The numbers that follow are not calculations or measurements: all are machine-learned estimates of what the specified method would give. Some random noise has been added.

The ML-predicted r2SCAN number for the relaxed separation work (lower of the values for leaving the impurity on the film or on the substrate) of the CuAu(101)/SiC(10-10) (4H type) boundary decorated with Cr impurities at 6.5e14 cm⁻² (remark: not checked against measurements) is 1.8 J/m².
The value we adopt for the ML-predicted r²SCAN+rVV10 work of separation of the Bi(0001)/fluorite-type NiSi2(110) boundary decorated with an amount of H equivalent to 1.29 ML (remark: this method has passed no lab check, and failed one on pairs that react) is 0.6 J/m².
If ML-predicted r²SCAN+rVV10 is used for the Ir(111)-on-scheelite-type CaWO4(001) interface carrying F at an areal density of 6.1 nm^-2 (remark: this method failed a lab check: a work of adhesion's change between two substrates), the resulting separation energy per unit area (after relaxation, impurity kept on the side that minimizes the energy) is about 1.2 J/m².
The relaxed interfacial work of separation obtained with ML-predicted r²SCAN+rVV10 for NiAl(110) on anti-CdI2-type Ta2C(01-11) with F impurities at 1.4e15 cm⁻² where the two meet (remark: this method has passed no lab check, and failed one on pairs that react) is 0.97 J/m².
According to ML-predicted r²SCAN+rVV10, the work of separation (relaxed, with the impurity staying on whichever surface gives the lower energy) for an interface holding 10.8 atoms of B per square nanometre between NiAl(110) and anti-CdI2-type Ta2C(01-11) (remark: this method has passed no lab check, and failed one on pairs that react) equals 3.67 J/m².
ML-predicted r²SCAN+rVV10 | an interface holding an amount of Mg equivalent to 1/4 ML between TiN(001) and BaO-terminated cubic perovskite-type BaTiO3(001) (remark: this method failed a lab check: a work of adhesion's change between two substrates) | relaxed work of separation (cost per unit area of detaching the film, with the impurity on the more favourable face) | 0.8 J/m²
The ML-predicted r²SCAN+rVV10 value of the work of separation for Ir(111) on rock salt-type TiN(110) with 2/3 ML of S trapped beneath the film (remark: this method has passed no lab check, and failed one on pairs that react) is 1.9 J/m².
For the film-substrate work of separation (including relaxation, with the impurity remaining on the surface where it is more stable) of the Au(001)/MnP-type NiSi(011) junction incorporating H impurities at 5.0e14 cm⁻² (remark: this method has passed no lab check, and failed one on pairs that react), ML-predicted r²SCAN+rVV10 yields about 1.84 J/m².
For Al-terminated 211 MAX-type Ta2AlC(0001) covered first with Cr at 2/3 monolayer coverage and then with In(101) (remark: this method has passed no lab check, and failed one on pairs that react), the work of separation (relaxed separated slabs minus the joined interface, per unit area, with the impurity on its preferred side) at the ML-predicted r²SCAN+rVV10 level of theory is 2.7 J/m².
Our ML-predicted r2SCAN estimate of the relaxed adhesion energy (work per area to split the interface, minimized over which surface keeps the impurity) for Pb(001) on Fe2P-type Pd2Si(10-11) with Cl at a dose of 9.4e14 cm^-2 trapped beneath the film (remark: not checked against measurements) is 0.4 J/m².
Property: work of separation (relaxed separated slabs minus the joined interface, per unit area, with the impurity on its preferred side); system: a layer of Al(111) on a substrate of TiSi-terminated Mn5Si3-type Ti5Si3(0001) with O impurities at 1.3e15 cm⁻² sandwiched between them (remark: not checked against measurements); ML-predicted r2SCAN value: 1.82 J/m².
ML-predicted r²SCAN+rVV10 | an overlayer of Cu(111) on zircon-type HfSiO4(100) with 6.4 atoms/nm² of Ti at the buried interface (remark: this method failed a lab check: a work of adhesion's change between two substrates) | work of separation after relaxation | 1.59 J/m²
